Surrogate-model predictions

| compound | functional | work of separation [J/m²] |
|---|---|---|
| ZrIr₃(100)/Co₂MnGe(110) interface | ML-predicted r2SCAN+rVV10 | 4.99 |
| LaZn(110)/Ir₂Si(010) interface | ML-predicted r2SCAN+rVV10 | 3.56 |
| Pm-3m SrHg(110) on P6/mmm YSi2(10-11) | ML-predicted r2SCAN+rVV10 | 1.41 |
| V₃B₂(100)/LaZn(110) interface | ML-predicted r2SCAN+rVV10 | 3.17 |